Rough figures, taken from calculations and perturbed at random.

Using approximate r2SCAN+rVV10 with HSE06 band edges, we find that the valence offset (film less substrate) for Pnma BiCuS2(100) on P3121 Te(10-10) is 0.30 eV.
We consider the trigonal Se(10-10)/hexagonal CdSe(0001)A interface, for which the approximate r2SCAN+rVV10 with HSE06 band edges valence offset (film less substrate) is about -0.49 eV.
Turning to the orthorhombic Ca2Sn(001)/TiO2(101) [I41/amd] interface, the approximate r2SCAN+rVV10 with HSE06 band edges valence offset (film less substrate) amounts to 3.6 eV.
Density functional theory with approximate r2SCAN+rVV10 with HSE06 band edges puts the valence offset (film less substrate) for R-3m Bi2Te2S(0001) on R-3 Zn2SiO4(21-31) at 1.7 eV.
Using approximate r2SCAN+rVV10 with HSE06 band edges, we find that the valence offset (film less substrate) for the tetragonal BaTe3(100)/rhombohedral Sr3P2O8(0001) interface is about 0.5 eV.
If approximate r2SCAN+rVV10 with HSE06 band edges is used for the rhombohedral MgAl2Se4(0001)/tetragonal Na2HgO2(001) interface, the resulting valence offset (film less substrate) is -0.48 eV.
Estimated valence offset (film less substrate) for I-42m Ag2ZnSnS4(001) on I41/amd TiO2(112) (approximate r2SCAN+rVV10 with HSE06 band edges): 2.72 eV.
The table lists the approximate r2SCAN+rVV10 with HSE06 band edges valence offset (film less substrate) for F-43m SiC(111)B on I41/amd GdVO4(110) (remark: 4f levels left out) as about 2.08 eV.
This section concerns the β-BeO2H2(001)/tetragonal BAsO4(100) interface, whose valence offset (film less substrate) in approximate r2SCAN+rVV10 with HSE06 band edges is about 0.39 eV.
The short answer is that the approximate r2SCAN+rVV10 with HSE06 band edges valence offset (film less substrate) for the CsCl-type TlCl(110)/tetragonal CuAlSe2(110) interface is about -1.71 eV.
For the cubic K2SnCl6(110)/cubic NaCl(110) interface, the valence offset (film less substrate) expected from approximate r2SCAN+rVV10 with HSE06 band edges is about -0.24 eV.
We consider the tetragonal Cu2HgSiTe4(001)/tetragonal Ba2PbO4(001) interface, for which the approximate r2SCAN+rVV10 with HSE06 band edges valence offset (film less substrate) is about 1.59 eV.
With approximate r2SCAN+rVV10 with HSE06 band edges, the valence offset (film less substrate) for the hexagonal MoS2(0001)/cubic ZnSe(110) interface is about 0.74 eV.
